| crystal | symmetry | theory | interband imaginary permittivity ε″ at 1 eV |
|---|---|---|---|
| La2Pd4GaSn3 | P-4m2 | ML-r2SCAN | 26.0 |
| ordered Zr0.5Ti0.5Mo | Fm-3m | ML-r2SCAN | 30.2 |
| Sr2PdGa4Sn3 | P-4m2 | ML-r2SCAN | 31.0 |
| Ni3Cr(PO4)4 | Pm | ML-r2SCAN+U | 3.81 |
| NaPt3B | P6/mmm | ML-r2SCAN | 27.8 |
| TiV5Cr2P4 | F222 | ML-r2SCAN | 47.0 |
| TaNi12Al3 | P4/mmm | ML-r2SCAN | 56.0 |
| SrMgPt | I4/mmm | ML-r2SCAN | 30.2 |